These calculated values have been blurred a little, so none is exact

[approximate HSE06] HfZrO4 (hafnium zirconium oxide) (space group No. 7), nearest-neighbor Al_Zr–Al_Zr pair, an ordered alloy (remark: the host may rearrange around Al_Zr–Al_Zr(0)): (2-/0) transition level above the valence band = 1.59 eV
[approximate HSE06] 4H-SiC (space group No. 186), nearest-neighbor O_C–O_C pair: (-/0) acceptor level above the valence band = 3.22 eV
[approximate HSE06] c-In2O3, nearest-neighbor F_i–Mg_In pair (remark: Mg_In–F_i(0) can rearrange into a lower defect; Mg_In–F_i can rearrange into a lower defect): (-/0) acceptor level above the valence band = 0.83 eV
[approximate HSE06] monoclinic HfO2, nearest-neighbor F_i–Lu_Hf pair (remark: the host may rearrange around Lu_Hf–F_i(-1); Lu_Hf–F_i can rearrange into a lower defect): (2-/-) double acceptor level above the valence band = 2.15 eV
[approximate HSE06] diamond cubic Si (space group No. 227), nearest-neighbor Si_i–Au_Si pair (remark: Au_Si–Si_i(+1) has rearranged away from the named sites): (-/+) transition level above the valence band = 0.48 eV
[approximate HSE06] C-type Y2O3, nearest-neighbor Si_Y–Hf_Y pair: (2+/3+) triple donor level above the valence band = 0.69 eV
[approximate HSE06] α-quartz SiO2 (space group No. 154), nearest-neighbor S_O–C_Si pair (remark: C_Si–S_O can rearrange into a lower defect): (-/0) acceptor level above the valence band = 7.98 eV
[approximate HSE06] sapphire (Al2O3), nearest-neighbor Y_Al–C_O pair (remark: the host may rearrange around C_O–Y_Al(+2)): (+/2+) double donor level above the valence band = 3.08 eV